Compound	Space group	Case	Functional	Remark	Result
Ba3NiC6	P63/m	-	ML-HSE06	-	formation energy -0.03 eV/atom
1L MoSSe (Se side down) in contact with Sn (100)	-	-	ML-r2SCAN+rVV10 with HSE06 band edges	this method failed a lab check	electron barrier 0.84 eV
MgO (100) with a ThO₂ (111) overlayer	-	-	ML-r2SCAN+rVV10 with HSE06 band edges	-	valence offset (film less substrate) -0.43 eV
rhombohedral KNpO₁₀TeU₂	R3, no. 146	-	ML-r2SCAN	-	static dielectric constant 19.5
non-crystalline FeNiB (atomic ratio Fe:Ni:B = 81:3:16)	-	-	ML-r2SCAN	a learned potential made the glass	density 7.45 g/cm³
tetragonal AuBaRhSb₂	P4/nmm, no. 129	(112) face	ML-r2SCAN+rVV10	-	work function 3.88 eV
tetragonal AuCu₂Te₄Zn	I-42m, no. 121	-	ML-HSE06	-	predicted band gap 0.00 eV
P-6m2 MoP(10-10) on Pm-3m BaSnO3(100)	-	-	ML-r2SCAN+rVV10	this method failed a lab check	work of separation 1.45 J/m²
orthorhombic CrF₁₄FeRb₆	Pccn, no. 56	-	ML-r2SCAN	-	electron effective mass 18.3 m_e
GeSbTeS glass (atomic ratio Ge:Sb:Te:S = 20:31:14:35)	-	-	ML-r2SCAN with HSE06's shift	a learned potential made the glass; this method failed a lab check	predicted Tauc gap 0.71 eV
PbAs2Te4	P21/m	(001) surface	ML-r2SCAN+rVV10	-	ionization potential 4.76 eV
junction between β-Ga₀.₇₅Al₁.₂₅O₃ and β-Ga₁.₅Al₀.₅O₃, strained to β-Ga₂O₃ (−201)	-	-	an ML model of a dielectric-dependent hybrid+SOC	this method failed a lab check	electron barrier from the first layer into the second -0.70 eV
orthorhombic Dy₂Li₂O₆Pt	Fddd, no. 70	-	ML-HSE06	4f levels left out	predicted band gap 3.90 eV
monoclinic As₃Ca₁₀In₆P₂Rh₉	C2, no. 5	-	ML-r2SCAN	-	bulk modulus 76 GPa
amorphous Ge39As20S41	-	-	ML-r2SCAN+D3	a learned potential made the glass	formation energy -0.10 eV/atom
junction between GaP₀.₀₆₂₅As₀.₉₃₇₅ and In₀.₅Ga₀.₅As₀.₀₆₂₅P₀.₉₃₇₅, strained to GaAs (001)	-	-	ML-HSE06+SOC	this method failed a lab check	electron barrier from the first layer into the second 0.10 eV
rhombohedral GeTe₃Tl₃	R-3, no. 148	(01-1-1) face	an ML model of the study of adsorption in HSE06 (starting from r2SCAN+rVV10's structures)	-	adsorption energy of H by HSE06 0.61 eV
MgNiO2	P4/mmm	-	ML-HSE06	-	predicted band gap 4.79 eV
Ta (100)/BiGaO₃ (001)	-	-	ML-r2SCAN+rVV10	this method failed a lab check	work of separation 2.71 J/m²
cubic barium zinc tungstate (Ba₂ZnWO₆)	Fm-3m, no. 225	-	ML-HSE06	-	electronic permittivity 4.33
junction between KNb₀.₅Ta₀.₅O₃ and Pb₀.₅Ca₀.₅SnO₃, strained to KTaO₃ (001)	-	-	an ML model of a dielectric-dependent hybrid+SOC	this method failed a lab check	hole barrier from the first layer into the second -0.70 eV
orthorhombic Ba₂BiO₆V	Cmc2₁, no. 36	substitutional F on the O site (F_O), defect formation energy minimized over growth conditions	ML-r2SCAN with HSE06 band edges	further charges may be stable	formation energy with Fermi level in mid gap 0.51 eV
tetragonal C₅MgTa₄	I4/m, no. 87	(001) face	ML-r2SCAN	-	surface energy 1.61 J/m2
tetragonal Mg₆PdSn₂V₁₄Zn₃	P-42m, no. 111	-	ML-revTPSS	-	formation energy 0.02 eV/atom